{"formula": "LaBi3O6", "sg": "R-3", "xc": "ML-r2SCAN shifted to the HSE06 gap", "ν_d": 17.0}
{"formula": "AgHgRhF6", "sg": "No. 149", "xc": "ML-r2SCAN+U shifted to the HSE06 gap", "ν_d": 10.8}
{"formula": "C5H4NO3SiHf", "sg": "No. 14", "xc": "ML-r2SCAN+rVV10 shifted to the HSE06 gap", "ν_d": 20.9}
{"formula": "Lu2TiO5", "sg": "No. 62", "xc": "ML-r2SCAN shifted to the HSE06 gap", "ν_d": 37.9}
{"formula": "NaAm(SeO4)2", "sg": "No. 2", "xc": "ML-r2SCAN shifted to the HSE06 gap", "ν_d": 48.4}
{"formula": "SnZn3Cl8", "sg": "No. 166", "xc": "ML-r2SCAN+U+rVV10 shifted to the HSE06 gap", "ν_d": 25.5}
{"formula": "Ag3LiCu2F8", "sg": "No. 14", "xc": "ML-r2SCAN shifted to the HSE06 gap", "ν_d": 28.1}
{"formula": "RbCd2NpO6", "sg": "No. 14", "xc": "ML-r2SCAN shifted to the HSE06 gap + SOC", "ν_d": 13.8}